La2I2Br3Cl (space group P2_1) / ML-r2SCAN + SOC / r2SCAN E_g w/ SOC: 3.1 eV
C4H7BF2P2O2 (space group P2_1/c) / ML-r2SCAN + SOC / r2SCAN E_g w/ SOC: 5.5 eV
potassium hexachlorotantalate(V) (space group C2/c) / ML-r2SCAN + SOC / r2SCAN E_g w/ SOC: 3.0 eV
KRbTlRhO4 (space group P2/m) / ML-r2SCAN + SOC / r2SCAN E_g w/ SOC: 0.9 eV
Mn9H13N5O5 (space group P-1) / ML-r2SCAN + SOC / r2SCAN E_g w/ SOC: 0.8 eV
CdGaAsS (space group R3m) / ML-r2SCAN + SOC / r2SCAN E_g w/ SOC: 1.0 eV
gallium tantalate (space group Pbcn) / ML-r2SCAN + SOC / r2SCAN E_g w/ SOC: 3.6 eV
O14H10CdMg6S2 (space group P-1) / ML-r2SCAN + SOC / r2SCAN E_g w/ SOC: 4.2 eV
elpasolite cesium sodium yttrium chloride / ML-r2SCAN + SOC / r2SCAN E_g w/ SOC: 5.7 eV
In4O3Br4 (space group C2) / ML-r2SCAN + SOC / r2SCAN E_g w/ SOC: 1.8 eV
C13H12N2O (space group P-1) / ML-r2SCAN + SOC / r2SCAN E_g w/ SOC: 2.9 eV
C32H28N2O6Se2 (space group P-1) / ML-r2SCAN + SOC / r2SCAN E_g w/ SOC: 2.4 eV
CaAcPH2 (space group Cmcm) / ML-r2SCAN + SOC / r2SCAN E_g w/ SOC: 0.8 eV
GeSi2N4 (space group R-3) / ML-r2SCAN + SOC / r2SCAN E_g w/ SOC: 4.3 eV
CaMg30NiO32 (space group P4/mmm) / ML-r2SCAN + SOC / r2SCAN E_g w/ SOC: 3.6 eV
Fr2LiAs (space group Cmcm) / ML-r2SCAN + SOC / r2SCAN E_g w/ SOC: 0.7 eV
Li2Y4CuHgO8 (space group P-1) / ML-r2SCAN + SOC / r2SCAN E_g w/ SOC: 1.5 eV
manganese tetraborate (space group Pmn2_1) / ML-r2SCAN + SOC / r2SCAN E_g w/ SOC: 4.7 eV
Ba2SnS4 (space group Pna21) / ML-r2SCAN + SOC / r2SCAN E_g w/ SOC: 2.8 eV
LaGaSe2 (space group Pm) / ML-r2SCAN + SOC / r2SCAN E_g w/ SOC: 0.7 eV
RbLi2Br3 (space group Immm) / ML-r2SCAN + SOC / r2SCAN E_g w/ SOC: 5.0 eV
AuIrOSe (space group P2_1) / ML-r2SCAN + SOC / r2SCAN E_g w/ SOC: 0.3 eV
KBe4P3 (space group C2/m) / ML-r2SCAN + SOC / r2SCAN E_g w/ SOC: 1.2 eV
SrTl2Te2Se2 (space group Cccm) / ML-r2SCAN + SOC / r2SCAN E_g w/ SOC: 0.4 eV